# Output of a DFT surrogate for known or invented materials (not simulated directly)

Calculations on Ni3Cu3In2 (Pmmm) with ML-r2SCAN meta-GGA yield a phonon-limited resistivity at 300 K of 7 μΩ cm.